Machine-learning estimates, not calculations

Task: estimate the ML-estimated r²SCAN+rVV10 result for I4/m Ti5Se4(100) on Pm-3m FeCo(110).
Answer: W_sep 2.31 J/m2